Estimates, from a fitted model

Columns: ML-estimated Young's modulus [GPa]; ML-estimated thermal conductivity λ [W/mK]; ML-estimated polycrystalline shear modulus [GPa]; ML-estimated bulk modulus B [GPa]
C2 Ge1 Ni3 200 31.1 77 184
C1 Fe3 N1 258 11.5 99 212
B3 O2 Ti3 Zr2 339 32.3 140 205
Lu2Yb2Nd2Si6O21 (C2/m) 182 3.95 65 147
H2 O2 Sr1 48.4 8.1 19.6 31.8
Sc0.13Yb1.87Si2O7 188 4.38 67 151
Sc1.4Yb0.6Ge2O7 172 4.44 61 151
MnNi0.75Rh2.25 258 37.4 99 192